# Estimates from a network trained on simulations for real and hypothetical materials

[ML-r²SCAN+U] Y2FeAsO7 (#74), temperature: 300 K: median mean free path of heat carriers = 20 nm